At the ML-r2SCAN+rVV10 with HSE06 band edges level, a CoSi2(110)/InF3(01-12) stack, coincidence cell 2 (remark: this method failed a lab check) shows a barrier height ΦBn of 0.9 eV.